Estimates, from a fitted model

ML-estimated indentation hardness [HV]
Pb0.33Bi1.67Pd intermetallic: 227
NbC0.558In0.372: 481
Zr2CN: 2139
TaNbVMoIn: 540
Ge0.95Pb0.05: 577
Pb3Sr0.1C0.9O5: 213
Hf0.09Zr0.91B2 (hafnium zirconium boride): 2086
Ti0.8W0.2N (titanium tungsten nitride): 2186
Ce3Er2 intermetallic: 46.6
TbBe12 intermetallic: 1207
Al4SiS4: 388
Bi3Sc5O12 (bismuth scandium oxide): 760
Rb2Y2Sb2O7: 356
PtPZn: 509
LaOBi: 315
V2.2Si1.8: 1205
V0.74Ta0.26C (vanadium tantalum carbide): 3239
cubic FeCoNiV intermetallic [Fm-3m]: 202
NbWVMoP: 1055
Ba3CuTa2O9: 1000
Hf0.61Nb0.39B2 (hafnium niobium boride): 1987
As2Se3O11: 392
PdPbBr2Cl2: 79
ZrZn0.99Hg0.01Se3 (zirconium zinc mercury selenide): 211
Co0.75Cr1.25FeGe (cobalt chromium iron germanide): 642
Pd0.1Rh0.9 intermetallic: 135
PdFeSi2 [Pbam]: 810
CsC3 (cesium carbide): 235
NbC0.8556Ga0.0744: 1185
K1.4O4Rb0.6Te: 184
Ti2Al0.3Ga0.7C (titanium aluminum gallium carbide): 538
Fe2P3 (iron phosphide): 1058